The following values are all machine-learning estimates of the named functional's results, rather than calculations or measurements. Some random noise has been added.

The ML-estimated r2SCAN meta-GGA prediction for the interface segregation energy (referenced to the dopant inside the semiconductor, negative if the best interface site attracts it) of Mg on the Ge sublattice at the interface between Hf<sub>2</sub>Au and Ge(110) (remark: an idealized interface) is -2.0 eV.
The bulk-to-interface segregation energy for the VB (relaxed from COD 2107291)/Ge(001) heterointerface hosting vanadium at an interstitial site (remark: an idealized interface), according to ML-estimated r2SCAN meta-GGA, is -3.3 eV.
The short answer is that the ML-estimated r2SCAN meta-GGA interfacial segregation energy (energy at the preferred interface site, taking the semiconductor interior as zero) for an extra Cu atom between lattice sites at the plane of contact between Hf<sub>5</sub>Ga<sub>3</sub> and SiGe(110) (remark: an idealized interface) is about -1.5 eV.
The ML-estimated r2SCAN meta-GGA segregation energy (best interface site versus semiconductor bulk, negative values favour pile-up) for Sb substituting for Ge at the Ge(001) face beneath a layer of Zr<sub>2</sub>Ag (remark: an idealized interface) is about -1.43 eV.
ML-estimated r2SCAN meta-GGA | the Mg_Ge substitutional defect at an interface site in the GdSi<sub>2</sub>/Ge(001) stack (remark: an idealized interface) | interface segregation energy (lowest-energy interface site minus semiconductor bulk site) | -1.5 eV
We report the ML-estimated r2SCAN meta-GGA segregation energy (minimum dopant energy over interface sites minus its energy within the semiconductor) for Zn on a host lattice site where Nb<sub>2</sub>AlC (MAX phase) meets Ge(110) (remark: an idealized interface) as -0.77 eV.
ML-estimated r2SCAN meta-GGA interfacial segregation energy for the Fe_i defect at the buried interface of Au-covered Si(110) (remark: an idealized interface): -0.9 eV.
The interface segregation energy (lowest-energy interface site minus semiconductor bulk site) that ML-estimated r2SCAN meta-GGA assigns to one Fe atom in an interstitial position placed at the ZrSi-on-Ge(111) interface (remark: an idealized interface) is -3.1 eV.
